# Machine-learning estimates for materials that may not exist (not first-principles results)

monolayer WSe2 on TiN(110)
functional: ML-r2SCAN+rVV10 with HSE06 band edges
remark: this method failed a lab check
electron Schottky barrier: 0.41 eV